Nb₃Se₄/AlN(0001̄) interface
functional: ML-r²SCAN with HSE06 band edges
remark: this method failed a lab check
barrier height Φ_Bn: 3.09 eV

WN/Si(111) interface
functional: ML-r²SCAN with HSE06 band edges
remark: this method failed a lab check
barrier height Φ_Bn: 0.32 eV

V₂AlC/GaN(101̄0) interface
functional: ML-r²SCAN with HSE06 band edges
remark: this method failed a lab check
barrier height Φ_Bn: 0.73 eV

Co2Si on AlN(10-10)
functional: ML-r²SCAN with HSE06 band edges
remark: this method failed a lab check
barrier height Φ_Bn: 2.78 eV

ZrZn on AlGaAs2(001)
functional: ML-r²SCAN with HSE06 band edges
remark: this method failed a lab check
barrier height Φ_Bn: 0.76 eV

AuSn/GaN(101̄0) interface
functional: ML-r²SCAN with HSE06 band edges
remark: this method failed a lab check
barrier height Φ_Bn: 1.02 eV

HfGa₂/GaAs(110) interface
functional: ML-r²SCAN with HSE06 band edges
remark: this method failed a lab check
barrier height Φ_Bn: 0.48 eV

IrGe/Ge(111) interface
functional: ML-r²SCAN with HSE06 band edges
remark: this method failed a lab check
barrier height Φ_Bn: 0.71 eV